These calculated values have been blurred a little, so none is exact

{"compound": "α-Al2O3", "space_group": "R-3c", "system": "complex of Ge at an Al site and Mg replacing an Al atom", "method": "approximate HSE06", "binding energy (positive if they attract) (between neutral defects) [eV]": 6.16}
{"compound": "Hf0.5Zr0.5O2 in hafnia's polar orthorhombic form, with Hf and Zr in alternate (001) planes", "system": "F on O's site next to Y on Hf's site", "method": "approximate HSE06", "remark": "the host may rearrange around Y_Hf(+1)", "binding energy (positive if they attract) (Fermi level at the host's own trapped hole's level) [eV]": 0.3}
{"compound": "monoclinic HfO2", "system": "Nb on Hf's site next to Zr on Hf's site", "method": "approximate HSE06", "neutral binding energy [eV]": 0.32}
{"compound": "c-Si", "system": "first-neighbour pair formed by Ga on the Si sublattice and S at a site normally held by Si", "method": "approximate HSE06", "binding energy of the +1 complex [eV]": 1.75}
{"compound": "4H-SiC", "space_group": "P63mc", "system": "Ge-on-Si substitution next to the S-on-C substitution", "method": "approximate HSE06", "energy gain upon Ge_Si(0) + S_C(0) → Ge_Si–S_C(0) [eV]": 0.22}
{"compound": "wurtzite AlN", "system": "Be on Al's site next to C on N's site", "method": "approximate HSE06", "remark": "Be_Al–C_N(+6) can rearrange into a lower defect; Be_Al–C_N(+6) may not be converged; C_N(+5) may not be converged", "binding energy (positive if they attract) (Be_Al(0) + C_N(+5) + h⁺ → Be_Al–C_N(+6)) [eV]": 3.96}
{"compound": "CuAu-I ordered InGaAs2", "space_group": "P-4m2", "system": "Be_Ga-Zn_Ga complex, an ordered alloy", "method": "approximate HSE06", "binding energy (positive if they attract) (Fermi level at the conduction band's bottom) [eV]": -0.33}
{"compound": "rhombohedral LaAlO3", "space_group": "R-3c", "system": "Si at a site normally held by Al paired with one H atom in an interstitial position at nearest-neighbour distance", "method": "approximate HSE06", "charge-neutral pair binding energy [eV]": 2.41}